ML-r2SCAN+rVV10 gives amorphous Co53P35Ge12 oxide (remark: a learned potential made the glass) a formation energy of -2.11 eV/atom.

ML-HSE06 predicts that a (102)-oriented surface of CuInS4Zn2 (I-42m) (from the bulk band edges) has an ionization energy of 6.09 eV.